crystal	symmetry	theory	r.m.s. Fermi speed [×10⁵ m/s]
Y3SnN2	P63/mmc	ML-r2SCAN	6.8
MoIr5Pt6	Pm	ML-r2SCAN	3.2
Ti2V3Ge	P63/mmc	ML-r2SCAN	1.9
Ba7Au4P	Cm	ML-r2SCAN	2.1
Y3Er3CuAgGa	P-6	ML-r2SCAN	2.4
Zn4Ga2Ir3Rh3	Amm2	ML-r2SCAN	6.8
PuScSn2Se2O3	P4/nmm	ML-r2SCAN+rVV10	2.4
RuAuSb6	C2/m	ML-r2SCAN	3.4